Predictions of a model fitted to DFT for known or invented materials

ML-r²SCAN run on glassy (Al₂O₃)₀.₃₄₅(SiO₂)₀.₅₆₁(La₂O₃)₀.₀₉₄ (remark: a learned potential made the glass) finished: ΔEf = -3.13 eV per atom
ML-r²SCAN run on La₃Ag₂Al₉ in Immm finished: predicted electronic band gap = 0.00 eV
ML-r²SCAN run on Y₃MgN in Pmmm finished: bulk modulus K = 68 GPa
ML-r²SCAN run on GdB2 on Ge(111) finished: specific interface energy γi = 0.26 J m⁻²